Approximate values from a learned model (not simulated directly).

monoclinic Al1 Cu1 O8 W2 (space group P2/c) was studied in ML-r2SCAN+U and HSE06, where its electronic dielectric constant equals 5.85. rhombohedral Li4 O3 (space group R-3m) was studied in ML-r2SCANh, where its electronic dielectric constant equals 2.72. Within ML-DFT (r2SCAN), orthorhombic Ba3 Ga1 Sb3 (space group Cmce) is found to have a r2SCAN electronic dielectric constant of 10.3. Within ML-DFT (r2SCAN), cubic O7 Sc2 Sn2 (space group Fd-3m) is found to have a r2SCAN electronic dielectric constant of 4.41. NaBi2TaO6 (space group Pa-3) was studied in ML-DFT (r2SCAN), where its r2SCAN electronic dielectric constant equals 5.03. Within ML-DFT (r2SCAN), monoclinic Ba2 Ga2 Ge7 O22 Sc2 (space group C2/m) is found to have a r2SCAN electronic dielectric constant of 3.34. Ba4CrTaO8 (space group Cmmm) was studied in ML-r2SCAN+U and HSE06, where its electronic dielectric constant equals 4.18. Within ML-DFT (r2SCAN), orthorhombic Ge3 Na6 O4 Se11 (space group Aem2) is found to have a r2SCAN electronic dielectric constant of 4.85. Within ML-hybrid DFT (HSE06), rhombohedral Al4 Cd1 Ni1 O8 (space group R3m) is found to have an electronic dielectric constant of 3.32. triclinic Ac4 F2 O16 Pb7 (space group P1) was studied in ML-DFT (r2SCAN), where its r2SCAN electronic dielectric constant equals 5.29. monoclinic O4 Sr1 Te1 (space group P2/c) was studied in ML-r2SCAN and HSE06, where its electronic dielectric constant equals 3.25. Within ML-DFT (r2SCAN), Be15Al4O21 (space group Cm) is found to have a r2SCAN electronic dielectric constant of 2.94. Within ML-hybrid DFT (HSE06), monoclinic B2 O5 Sr1 Zn1 (space group C2) is found to have an electronic dielectric constant of 2.77. Within ML-r2SCAN and HSE06, triclinic As3 O9 Ru1 (space group P-1) is found to have an electronic dielectric constant of 3.35. monoclinic O12 Tm6 U1 (space group P2/c) was studied in ML-DFT (r2SCAN), where its electronic dielectric constant equals 4.20. trigonal Ba1 O8 Si1 V2 (space group P-3) was studied in ML-DFT (r2SCAN), where its electronic dielectric constant equals 3.56. Within ML-r2SCAN+U and HSE06, cubic Lu2 Mn2 O7 (space group Fd-3m) is found to have an electronic dielectric constant of 6.08. Within ML-DFT (r2SCAN), alpha-PbO2-type MgF2 is found to have an electronic dielectric constant of 1.97. Within ML-hybrid DFT (HSE06), Sb4O5I2 (space group P21/c) is found to have an electronic dielectric constant of 5.38. cubic Cs2 Ge3 O9 Sr2 (space group I2_13) was studied in ML-DFT (r2SCAN), where its electronic dielectric constant equals 2.94. Within ML-hybrid DFT (HSE06), monoclinic Mn2 O11 Te4 (space group P2_1/c) is found to have an electronic dielectric constant of 4.29. orthorhombic O7 S1 Sr1 Zn3 (space group Cmcm) was studied in ML-DFT (r2SCAN), where its electronic dielectric constant equals 3.29. trigonal Al2 O7 Sb2 Tl2 (space group P-3m1) was studied in ML-DFT (r2SCAN), where its r2SCAN electronic dielectric constant equals 3.78. Within ML-DFT (r2SCAN), monoclinic Ge2 O7 Sc1 Y1 (space group C2) is found to have an electronic dielectric constant of 3.48. triclinic C9H14N4O (space group P-1) was studied in ML-hybrid DFT (HSE06), where its electronic dielectric constant equals 2.66. tetragonal Nb1 O7 Y3 (space group I4_1/amd) was studied in ML-hybrid DFT (HSE06), where its electronic dielectric constant equals 4.11. TlYTe2 (space group R-3m) was studied in ML-DFT (r2SCAN), where its r2SCAN electronic dielectric constant equals 8.8. rhombohedral Al1 F6 Sc1 (space group R-3) was studied in ML-r2SCAN0, where its electronic dielectric constant equals 1.98. Within ML-hybrid DFT (HSE06), Ag40SnSi7O32 (space group Cm) is found to have an electronic dielectric constant of 5.38. Within ML-hybrid DFT (HSE06), orthorhombic Ba2 N8 Si5 (space group Pmn2_1) is found to have an electronic dielectric constant of 4.41. trigonal Al1 Ca1 F6 K1 (space group P-31c) was studied in ML-hybrid DFT (HSE06), where its electronic dielectric constant equals 1.86. trigonal Hf1 N1 S1 (space group P-3m1) was studied in ML-DFT (r2SCAN), where its electronic dielectric constant equals 8.1.